Estimates for ideal, clean interfaces

Q: What does surrogate r2SCAN+rVV10 give for Fd-3m Fe3O4(100) on Fm-3m Co2MnGe(100)?
A: The work of interfacial separation is 3.1 J/m².

Task: estimate the surrogate r2SCAN+rVV10 result for P21/c NdPO4(010) on Cc Ga2Se3(010).
Answer: work of interfacial separation 0.5 J/m²